Estimates for ideal, clean interfaces

* P-6m2 LiPd(10-11) on Pm-3m Fe4N(111): surrogate r2SCAN+rVV10 interface separation energy 3.1 J m-2
* film of Zr5Si3(0001) (P6_3/mcm) on Pt2Si(101) (I4/mmm): surrogate r2SCAN+rVV10 interface separation energy 3.5 J m-2
* film of V(110) (Im-3m) on ZnFe2O4(110) (Fd-3m): surrogate r2SCAN+rVV10 (remark: this method failed a lab check: work of separation) interface separation energy 3.7 J m-2
* film of MgB2(10-10) (P6/mmm) on BaAg2(112) (Imma): surrogate r2SCAN+rVV10 interface separation energy 2 J m-2